{"compound": "LiGeSe2", "space_group": "C2/m", "system": "neutral Li vacancy, Li-rich", "method": "ML-r²SCAN+rVV10", "defect formation energy [eV]": 2.82}